Machine-learning estimates, not calculations

We ran surrogate HSE06 on substitutional W on the Zr sublattice paired with interstitial N in monoclinic ZrO2 in P21/c (remark: shallow levels aren't counted) and found that its thermodynamic +5/+4 level above the valence band is 0.76 eV. When interstitial Ti atoms in the +3 charge state in HfO2 (monoclinic) is calculated with estimated r2SCAN, the hopping barrier for long-range diffusion is 2.66 eV.